## Na<sub>2</sub>N<sub>2</sub> (space group P6<sub>3</sub>/mmc, hexagonal), V<sub>Na</sub> (q = 0) center, Na-rich
ML-r²SCAN results
formation energy: 1.13 eV

## Ac<sub>6</sub>Ti<sub>3</sub>ZnNi<sub>3</sub>O<sub>19</sub> (space group P2<sub>1</sub>/c, monoclinic), Ni and Ti on each other's sites, charge: 0
ML-r2SCAN+U results
energy to exchange two nearby atoms: 0.48 eV

## Zr-Si-Sr-O glass (cation ratio Zr:Si:Sr = 83:13:4)
ML-r2SCAN+rVV10 results
remark: a learned potential made the glass
density: 5.06 g/cm³

## BeZn2Si3Ag6S12 (space group Pm)
ML-r2SCAN+rVV10 results
bulk modulus: 69 GPa

## cobalt(0001)/platinum diselenide monolayer contact
ML-r2SCAN+rVV10 with HSE06 band edges results
remark: this method failed a lab check
electron barrier: 1.05 eV

## Mg2Bi2S5 (space group P-3m1), (0001) surface
ML-r2SCAN+rVV10 results
ionization potential: 6.58 eV

## La3InC (space group Pm-3m)
ML-r2SCAN+rVV10 results
bulk modulus: 60 GPa

## SiO<sub>2</sub>/HfO<sub>2</sub> (amorphous, oxide dipole layer with Ac/Pm = 50/50)
ML-r²SCAN results
remark: a learned potential made the glass; this method failed a lab check; the HfO2 is largely crystalline
threshold shift: -0.585 V

## ordered CsMg<sub>0.75</sub>Zn<sub>0.25</sub>In<sub>0.5</sub>Ga<sub>0.5</sub>Te<sub>3</sub> (space group P2<sub>1</sub>/c, monoclinic), temperature: 300
ML-r²SCAN results
mean lattice thermal conductivity with one isotope of each element at 300 K by the Boltzmann equation in r2SCAN: 0.314 W/(m K)

## Be4Co3Pd (space group P4/mmm)
ML-r²SCAN results
formation energy: -0.27 eV/atom

## zirconium ditelluride/zirconium trisulfide monolayer contact
ML-r2SCAN+rVV10 results
unrelaxed work of separation: 0.27 J/m²

## LiBa<sub>3</sub>Zr<sub>5</sub>Ta<sub>3</sub>O<sub>21</sub> (space group Cmc2<sub>1</sub>, orthorhombic), Ta and Li on each other's sites, charge: 0
ML-r²SCAN results
energy to exchange two nearby atoms: 1.67 eV